Estimated by a model fitted to DFT

compound, functional, remark, work of separation W_sep [J m⁻²]
fcc Ag(111) grown on rhombohedral NaNO3(10-11), ML-r²SCAN+rVV10, this method failed a lab check: work of separation, 0.34
bcc Cr(110) grown on β-Mo2N(001), ML-r²SCAN+rVV10, -, 3.88
tetragonal YB4(100) grown on hexagonal Tb(0001), ML-r²SCAN+rVV10, -, 2.99
cubic Nb3Ge(110) grown on trigonal Mg3Nb6O11(11-20), ML-r²SCAN+rVV10, this method failed a lab check: work of separation, 2.89